Calculated results with some random noise added

| compound | system | theory | fixed-charge binding energy for Si_Hf(+1) + Ta_Hf(+1) → Si_Hf–Ta_Hf(+2) [eV] |
|---|---|---|---|
| monoclinic HfO2 | complex of a Si_Hf substitution and a Ta_Hf substitution | approximate HSE06 | 0.19 |